Estimated by a model fitted to DFT

GaP, defect pair of a Ca dopant on a Ga site and a Mn dopant on a Ga site (CaGa–MnGa) by ML-estimated DFT-HSE06 → E_bind (neutral pair from neutral constituents, positive means attraction) 0.3 eV
MgO, defect pair of a F dopant on an O site and a P dopant on a Mg site (FO–PMg) by ML-DFT-HSE06 → E_bind (Fermi energy at the conduction band edge, positive means attraction) 1.92 eV
GaN, defect pair of a Sr dopant on a Ga site and a Zn dopant on a Ga site (SrGa–ZnGa) by surrogate DFT-HSE06 → E_bind (Fermi energy at the valence band edge, positive means attraction) 0.78 eV
rutile SnO2 in No. 136, defect pair of a S dopant on an O site and a Sb dopant on a Sn site (SO–SbSn) by estimated DFT-HSE06 (remark: shallow levels aren't counted) → trap level Et − Ev (+5/+7) 0.45 eV
4H-SiC in No. 186, Ti(i) diffusion, q=+1 by ML-DFT-r2SCAN → migration barrier 2.79 eV
GaAs, defect pair of a Sn dopant on a Ga site and the Li interstitial (Sn(Ga)–Li(i)) by ML-predicted DFT-HSE06 (remark: shallow levels aren't counted) → trap level Et − Ev (0/+2) 1.21 eV
alpha-Al2O3 in No. 167, defect pair of a Li dopant on an Al site and a P dopant on an Al site (LiAl–PAl) by surrogate DFT-HSE06 → E_bind ((Li(Al)-P(Al))[−2] from Li(Al)[−2] + P(Al)[0], positive means attraction) 0.38 eV
β-Si3N4, defect pair of a Sr dopant on a Si site and the C interstitial (Sr(Si)–C(i)) by ML-DFT-HSE06 → E_bind ((Sr(Si)-C(i))[−1] from Sr(Si)[−2] + C(i)[+1], positive means attraction) 2.35 eV
HfZrO4 in No. 7, defect pair of an In dopant on a Hf site and a Mg dopant on a Zr site (InHf–MgZr), atomically ordered alloy by ML-DFT-HSE06 (remark: shallow levels aren't counted) → trap level Et − Ev (0/+1) 0.7 eV
tetragonal SrTiO3 in I4/mcm, F on O's site next to W on Sr's site by ML-predicted DFT-HSE06 → E_bind ((F(O)-W(Sr))[+1] from F(O)[+1] + W(Sr)[0], positive means attraction) 0.06 eV
ZnO, vacancy-assisted diffusion of substitutional Nb on Zn sites, q=-2 by ML-estimated DFT-HSE06 → migration barrier 1.58 eV
WC-type TaN in No. 187, vacancy-assisted diffusion of substitutional Li on Ta sites by ML-estimated DFT-r2SCAN → migration barrier 2.91 eV
HfO2 in Pca21, Al on Hf's site next to P on O's site by ML-DFT-HSE06 (remark: shallow levels aren't counted) → trap level Et − Ev (−2/0) 3.07 eV
2H-MoS2, defect pair of a F dopant on a S site and the Cu interstitial (F(S)–Cu(i)) by estimated DFT-HSE06 → E_bind (Fermi energy at the valence band edge, positive means attraction) -0.27 eV
diamond cubic Si in Fd-3m, Zn on Si's site next to interstitial N by ML-DFT-HSE06 (remark: shallow levels aren't counted) → trap level Et − Ev (0/+1) 0.28 eV
InGaZnO4 in No. 10, defect pair of a Be dopant on a Ga site and a vacant O site (BeGa–VO), atomically ordered alloy by ML-DFT-HSE06 → E_bind (Fermi energy at mid-gap, positive means attraction) 1.43 eV
monoclinic Ga2O3, defect pair of a S dopant on an O site and a Sc dopant on a Ga site (SO–ScGa) by surrogate DFT-HSE06 (remark: shallow levels aren't counted) → trap level Et − Ev (+4/+5) 0.51 eV
rutile TiO2 in No. 136, defect pair of a C dopant on an O site and a Ni dopant on a Ti site (CO–NiTi) by ML-DFT-HSE06 (remark: shallow levels aren't counted) → trap level Et − Ev (0/+2) 2.8 eV
cuprite (Cu2O), defect pair of a Na dopant on a Cu site and a Ti dopant on a Cu site (NaCu–TiCu) by estimated DFT-HSE06 → E_bind (Fermi energy at the valence band edge, positive means attraction) 0.21 eV
SiGe in F-43m, Mg migration by the interstitial mechanism, ordered zinc-blende, charge 0 by surrogate DFT-r2SCAN → migration barrier 1.29 eV
bixbyite In2O3 in No. 206, defect pair of an Al dopant on an In site and a P dopant on an O site (AlIn–PO) by surrogate DFT-HSE06 → E_bind ((Al(In)-P(O))[+5] from Al(In)[0] + P(O)[+5], positive means attraction) 1.2 eV
AlN, defect pair of a Cl dopant on a N site and the Li interstitial (Cl(N)–Li(i)) by estimated DFT-HSE06 → E_bind (Fermi energy at the conduction band edge, positive means attraction) 0.94 eV
monoclinic ZrO2 in No. 14, Ba(i) diffusion, q=+2 by ML-estimated DFT-HSE06 → migration barrier 2.03 eV
HfSiO4 in I41/amd, interstitial Hf next to interstitial Na by ML-DFT-HSE06 (remark: shallow levels aren't counted) → trap level Et − Ev (−3/−2) 7.01 eV
WSe2 in P63/mmc, In migration by the interstitial mechanism, bulk 2H, charge +1 by ML-predicted DFT-r2SCAN → migration barrier 1.56 eV
diamond-cubic C in No. 227, W(i) diffusion, q=+1 by ML-DFT-r2SCAN → migration barrier 2.83 eV
fluorite CaF2, defect pair of a P dopant on a Ca site and a Sb dopant on a Ca site (PCa–SbCa) by estimated DFT-HSE06 (remark: shallow levels aren't counted) → trap level Et − Ev (0/+2) 5.73 eV
ZnSe, defect pair of a Ni dopant on a Zn site and the Cl interstitial (Ni(Zn)–Cl(i)) by estimated DFT-HSE06 → E_bind ((Ni(Zn)-Cl(i))[+1] from Ni(Zn)[0] + Cl(i)[+1], positive means attraction) 0.36 eV
sinoite (Si2N2O), defect pair of a Nb dopant on a Si site and a Sn dopant on a Si site (NbSi–SnSi) by ML-estimated DFT-HSE06 (remark: shallow levels aren't counted) → trap level Et − Ev (−3/−2) 5.5 eV
rhombohedral LaAlO3 in No. 167, defect pair of a Hf dopant on an Al site and the vanadium interstitial by surrogate DFT-HSE06 → E_bind (Fermi energy at the conduction band edge, positive means attraction) 0.72 eV
cubic Sc2O3, defect pair of a B dopant on a Sc site and a Te dopant on an O site (BSc–TeO) by ML-DFT-HSE06 → E_bind ((B(Sc)-Te(O))[−2] from B(Sc)[−2] + Te(O)[0], positive means attraction) 2.14 eV
cubic BAs, defect pair of an O dopant on an As site and a vacant As site (OAs–VAs) by surrogate DFT-HSE06 → E_bind (neutral pair from neutral constituents, positive means attraction) 1.23 eV